Estimates for ideal, clean interfaces

crystal, method, remark, interface separation energy [J/m2]
CoSi2(110) (Fm-3m) with a NbIr3(111) (Pm-3m) overlayer, ML-predicted r2SCAN+rVV10, -, 4.67
LaLuO3(100) (Pnma) with an YGe3(010) (Cmcm) overlayer, ML-predicted r2SCAN+rVV10, this method failed a lab check: work of separation, 1.56
KLuS2(0001) (R-3m) with a K2PdCl4(100) (P4/mmm) overlayer, ML-predicted r2SCAN+rVV10, -, 0.79
MgO(100) (Fm-3m) with a ScAl3(100) (Pm-3m) overlayer, ML-predicted r2SCAN+rVV10, this method failed a lab check: work of separation, 1.03